Approximate values from a learned model (not simulated directly).

When CrHf2O6Sc3 [Immm] is calculated with ML-r²SCAN, quasi-harmonic to first order, the mean linear thermal expansion at 300 K by r2SCAN is 7.5 10⁻⁶/K. When AuNiSn [Pnma] is calculated with ML-r²SCAN, quasi-harmonic to first order, the mean linear thermal expansion at 300 K by r2SCAN is 16.0 10⁻⁶/K. We ran ML-r²SCAN+rVV10 on ordered ZnTe0.875S0.125 [F-43m] and found that its mean linear thermal expansion at 300 K is 8.2 ppm/K. When HfTi4C5 [P-3m1] is calculated with ML-r²SCAN, quasi-harmonic to first order, the mean linear thermal expansion at 300 K by r2SCAN is 6.3 10⁻⁶/K. We ran ML-r²SCAN, quasi-harmonic to first order on CuFe2Ni6 [C2/m] and found that its mean linear thermal expansion at 300 K by r2SCAN is 11.5 10⁻⁶/K. We ran ML-r²SCAN, quasi-harmonic to first order on Mg7Zr4BeS16 [Pbam] and found that its mean linear thermal expansion at 300 K by r2SCAN is 11.2 10⁻⁶/K. When bismuth pyrostannate [Fd-3m] is calculated with ML-r²SCAN, quasi-harmonic to first order, the mean linear thermal expansion at 300 K by r2SCAN is 9.6 10⁻⁶/K. We ran ML-r²SCAN, quasi-harmonic to first order on rhenium disilicide [Fm-3m] and found that its mean linear thermal expansion at 300 K by r2SCAN is 6.9 10⁻⁶/K. We ran ML-r²SCAN, quasi-harmonic to first order on CN4Ni3 [C2/m] and found that its mean linear thermal expansion at 300 K by r2SCAN is 8.7 10⁻⁶/K. When MnN2Y2 [I4/mmm] is calculated with ML-r²SCAN, quasi-harmonic to first order, the mean linear thermal expansion at 300 K by r2SCAN is 8.3 10⁻⁶/K. When Ga2Hf2O7 [P-1] is calculated with ML-r²SCAN, quasi-harmonic to first order, the mean linear thermal expansion at 300 K by r2SCAN is 4.7 10⁻⁶/K. We ran ML-r²SCAN, quasi-harmonic to first order on Cd2CoCu3La4Tl5 [P4mm] and found that its mean linear thermal expansion at 300 K by r2SCAN is 17.7 10⁻⁶/K. When barium disilicate [Cmce] is calculated with ML-r2SCAN, the mean linear thermal expansion at 300 K is 10.6 ppm/K. We ran ML-r²SCAN, quasi-harmonic to first order on EuO3W [Pm-3m] and found that its mean linear thermal expansion at 300 K by r2SCAN is 6.7 10⁻⁶/K. We ran ML-r²SCAN+U on Ni8O25Pd3Y7 [P31m] and found that its mean linear thermal expansion at 300 K is 7.5 ppm/K. We ran ML-r2SCAN on BeS4Tl2 [Fd-3m] and found that its mean linear thermal expansion at 300 K is 13.4 ppm/K.